Output of a DFT surrogate

According to ML-r²SCAN+rVV10, Cu(111)/Ti-terminated Ti$_2$GaC(0001) (remark: this method failed a lab check) has a W$_{sep}$ of 4.26 J m⁻². According to ML-r²SCAN+rVV10, Sb(0001)/NiSi(011) (remark: this method failed a lab check) has a W$_{sep}$ of 0.99 J m⁻². According to ML-r²SCAN+rVV10, Cu(111)/C49-structured TiSi$_2$(010) (remark: this method failed a lab check) has a W$_{sep}$ of 3.05 J m⁻². According to ML-r²SCAN+rVV10, Ba(110)/VC(110) (remark: this method failed a lab check) has a W$_{sep}$ of 2.52 J m⁻². According to ML-r²SCAN+rVV10, Fe(110)/BaO-terminated BaTiO$_3$(001) (remark: this method failed a lab check) has a W$_{sep}$ of 0.88 J m⁻². At the ML-r²SCAN+rVV10 level, Re(0001)/Al-terminated V$_2$AlC(0001) (remark: this method failed a lab check) shows a W$_{sep}$ of 4.51 J m⁻². According to ML-r²SCAN+rVV10, NiAl(110)/TaB(101) (remark: this method failed a lab check) has a W$_{sep}$ of 3.60 J m⁻². At the ML-r²SCAN+rVV10 level, Pt$_3$Sn(111)/Ta-terminated tungsten carbide-structured TaN(0001) (remark: this method failed a lab check) shows a W$_{sep}$ of 5.20 J m⁻².